Estimates, from a fitted model

ML-estimated polycrystalline Young's modulus [GPa]
Ta$_{0.47}$Fe$_{0.53}$ = 273
GeO$_{3}$ (space group Pmmn) = 77
ZrMnSb$_{2}$ = 98
Ti$_{0.97}$In$_{0.03}$ = 119
LaNdRu$_{10}$ = 186
Zr$_{0.3}$S$_{0.7}$ = 62
Co$_{2}$O$_{4}$V = 135
Mn$_{6}$Co$_{5}$ (space group Immm) = 206
Fe$_{2}$SnB$_{2}$ (space group Cmmm) = 220
VGe$_{2}$ = 252
Pr$_{0.8}$Ce$_{0.2}$ = 39.5
VCrAu$_{6}$ (space group P4/mmm) = 109
Sm$_{0.6}$Y$_{0.4}$AlGe = 130
GaCu = 132
Te0.33Co0.315Ni0.135Al0.22 = 89
Al$_{0.64}$Pt$_{0.16}$Co$_{6.32}$W$_{0.88}$ = 261
NdPtSi2 = 168
TiC0.873Ge0.097 = 393
Ti$_{0.5}$Ta$_{0.5}$C = 524
NiV$_{2}$ (space group Fd-3m) = 189
MnC12 = 231
TeI$_{2}$O$_{8}$ = 55
Sn$_{2}$As$_{2}$O = 45.4
CaZnBN = 141